Estimates, from a fitted model

# ML-estimated thermal conductivity [W/(m K)]; ML-estimated melting point T_m [K]
CuSbS is 2.6, 899
ZrAs$_{2}$O$_{6}$F$_{2}$ is 3.4, 1119
GaAgSeO is 1.1, 1165
Y$_{1.251}$In$_{0.834}$O$_{3}$ is 7.7, 2337
Zn$_{0.92}$Cd$_{0.08}$Se is 5.9, 1620
Cd0.67Hg0.33Te is 1.1, 1141
Be0.94Pt0.06I2 is 2.0, 783
BaBe$_{2}$As$_{2}$ is 4.2, 1829
Y$_{2}$Ba$_{3}$Cl$_{2}$O$_{5}$ is 1.9, 1907
Rb$_{6}$ZnS$_{4}$ (space group P6$_{3}$mc) is 0.9, 1058
Pb0.98Ba0.02F2 is 1.2, 1078
Cs$_{2}$NiO$_{2}$ is 1.3, 1043
Yb$_{6}$Cu$_{3}$Mo$_{2}$Ge$_{6}$O$_{30}$ is 2.7, 1700
ScCuTe is 10, 1563
scandium iodide (ScI$_{3}$) is 1.2, 1009
Er3AsS4 is 2.4, 1975